Machine-learning estimates, not calculations

[ML-predicted r2SCAN+rVV10] Pm-3m TiRu(110) on Im-3 CoSb3(110) (remark: this method failed a lab check: work of separation): interface separation energy = 3 J m⁻²
[ML-predicted r2SCAN+rVV10] ZrSi(001)/WSe2(0001) (remark: this method failed a lab check: work of separation): interface separation energy = 0.6 J m⁻²
[ML-predicted r2SCAN+rVV10] ThNi2(10-11)/CoSn2(110): interface separation energy = 2.6 J m⁻²
[ML-predicted r2SCAN+rVV10] P42/mnm Ti2N(210) on Fm-3m ErAs(100): interface separation energy = 2.2 J m⁻²
[ML-predicted r2SCAN+rVV10] Pt(100)/MgAu(111): interface separation energy = 3.6 J m⁻²
[ML-predicted r2SCAN+rVV10] LaSe(100)/MgBe2N2(0001) (remark: this method failed a lab check: work of separation): interface separation energy = 0.5 J m⁻²
[ML-predicted r2SCAN+rVV10] YSi(001)/NiF2(100) (remark: this method failed a lab check: work of separation): interface separation energy = 1 J m⁻²
[ML-predicted r2SCAN+rVV10] Ti3Ge(110)/HfSi(001): interface separation energy = 3 J m⁻²
[ML-predicted r2SCAN+rVV10] MgAu(111)/LiZnP(110) (remark: this method failed a lab check: work of separation): interface separation energy = 1.3 J m⁻²
[ML-predicted r2SCAN+rVV10] Cm AlGa3N4(010) [wurtzite (11-20)] on Pna21 MgSiN2(010): interface separation energy = 4.6 J m⁻²
[ML-predicted r2SCAN+rVV10] Ni3B(001)/RbLaS2(10-11) (remark: this method failed a lab check: work of separation): interface separation energy = 1.4 J m⁻²
[ML-predicted r2SCAN+rVV10] CoGa3(111)/Li3As(10-10) (remark: this method failed a lab check: work of separation): interface separation energy = 1.1 J m⁻²